Estimates for ideal, clean interfaces

With estimated r2SCAN+rVV10, we obtain for the ThN(111)/CuAlS2(110) interface (remark: this method failed a lab check: work of separation) a work of interfacial separation of 2.07 J/m2.
With estimated r2SCAN+rVV10, we obtain for Cmcm Y3Ge4(001) on Pmmn Ag3Sn(100) a work of interfacial separation of 1.52 J/m2.
With estimated r2SCAN+rVV10, we obtain for the Ni(110)/Nb3B4(001) interface a work of interfacial separation of 4.32 J/m2.
Calculations on the V2B3(111)/SrCaSi(001) interface with estimated r2SCAN+rVV10 (remark: this method failed a lab check: work of separation) yield a work of interfacial separation of 1.92 J/m2.
With estimated r2SCAN+rVV10, we obtain for the NbB(001)/InGaSb2(112) [zincblende (110)] interface (remark: this method failed a lab check: work of separation) a work of interfacial separation of 1.99 J/m2.
Calculations on Bi(0001) deposited on Nb2C(01−11) (anti-CdI2 structure) with estimated r2SCAN+rVV10 (remark: this method has passed no lab check, and failed one on pairs that react) yield a work of separation (WoS) of 1.51 J/m2.
Calculations on the LaMg3(100)/Sr3BiN(110) interface with estimated r2SCAN+rVV10 (remark: this method failed a lab check: work of separation) yield a work of interfacial separation of 0.92 J/m2.
Calculations on the TiSi2(111) [Fddd]/BaMg2P2(0001) interface with estimated r2SCAN+rVV10 (remark: this method failed a lab check: work of separation) yield a work of interfacial separation of 1.13 J/m2.
With estimated r2SCAN+rVV10, we obtain for the TaB2(10-11)/KO(111) interface (remark: this method failed a lab check: work of separation) a work of interfacial separation of 0.51 J/m2.
With estimated r2SCAN+rVV10, we obtain for the As2S3(010)/BaMg2Sb2(0001) interface a work of interfacial separation of 0.55 J/m2.
With estimated r2SCAN+rVV10, we obtain for the Nb3Pt(110)/trigonal GeO2(01-11) interface (remark: this method failed a lab check: work of separation) a work of interfacial separation of 3.84 J/m2.
With estimated r2SCAN+rVV10, we obtain for the Pd(110)/YN(100) interface (remark: this method failed a lab check: work of separation) a work of interfacial separation of 2.24 J/m2.
With estimated r2SCAN+rVV10, we obtain for the InBi(001)/Lu2Si2O7(010) interface (remark: this method failed a lab check: work of separation) a work of interfacial separation of 0.52 J/m2.
With estimated r2SCAN+rVV10, we obtain for the NbTe4(100)/Be(0001) interface a work of interfacial separation of 0.5 J/m2.
Calculations on I4/mcm Ba3SiO5(001) on Cmc21 K2S3(010) with estimated r2SCAN+rVV10 yield a work of interfacial separation of 1.02 J/m2.
Calculations on the NbC(100)/CuSe2(101) interface with estimated r2SCAN+rVV10 yield a work of interfacial separation of 1.08 J/m2.
With estimated r2SCAN+rVV10, we obtain for the MgPd(110)/ZnTe(110) interface (remark: this method failed a lab check: work of separation) a work of interfacial separation of 1.07 J/m2.
Calculations on the LaCd(111)/tetragonal YSi2(001) interface with estimated r2SCAN+rVV10 yield a work of interfacial separation of 2.06 J/m2.
With estimated r2SCAN+rVV10, we obtain for I4/mmm TaNi2(110) on I41/a CaWO4(001) (remark: this method failed a lab check: work of separation) a work of interfacial separation of 1.84 J/m2.
Calculations on the 4H SiC(0001)B/RbDyO2(0001) interface with estimated r2SCAN+rVV10 yield a work of interfacial separation of 0.75 J/m2.
With estimated r2SCAN+rVV10, we obtain for the ZrGe2(021)/GdGaO3(100) interface (remark: this method failed a lab check: work of separation) a work of interfacial separation of 0.84 J/m2.
Calculations on the VP(10-10)/YH2(110) interface with estimated r2SCAN+rVV10 yield a work of interfacial separation of 1.76 J/m2.
Calculations on the Ni3Sn4(100)/Cu3Al(001) interface with estimated r2SCAN+rVV10 yield a work of interfacial separation of 2.81 J/m2.
With estimated r2SCAN+rVV10, we obtain for the Fe3Si(100)/In4Se3(010) interface (remark: this method failed a lab check: work of separation) a work of interfacial separation of 1.62 J/m2.
Calculations on the TiAl(101)/TiSb2(101) interface with estimated r2SCAN+rVV10 yield a work of interfacial separation of 2.31 J/m2.
Calculations on the BaSnO3(100)/PtGeSe(100) interface with estimated r2SCAN+rVV10 yield a work of interfacial separation of 1.83 J/m2.
Calculations on the NbAs2(10-1)/HfSi2(021) interface with estimated r2SCAN+rVV10 yield a work of interfacial separation of 1.62 J/m2.
Calculations on the Li2AgSb(100)/Ba2ZnAs2(010) interface with estimated r2SCAN+rVV10 yield a work of interfacial separation of 1.04 J/m2.
With estimated r2SCAN+rVV10, we obtain for the TiC(100)/Ti2N(110) interface a work of interfacial separation of 3.66 J/m2.
Calculations on Pt(001) deposited on BeO(10−10) (wurtzite structure) with estimated r2SCAN+rVV10 (remark: this method failed a lab check: a work of adhesion's change between two substrates) yield a work of separation (WoS) of 0.86 J/m2.
With estimated r2SCAN+rVV10, we obtain for R-3m Ti5Al2C3(0001) on Pm-3m LaCd(110) a work of interfacial separation of 2.63 J/m2.
With estimated r2SCAN+rVV10, we obtain for the Zr2Se(010)/BaHI(001) interface (remark: this method failed a lab check: work of separation) a work of interfacial separation of 0.51 J/m2.